Machine-learning estimates, not calculations

At the surrogate HSE06 level, a single Na interstitial as a nearest neighbour of the Ni_i defect in polar orthorhombic HfO2 shows a complex binding energy for total charge 0 of 0.41 eV.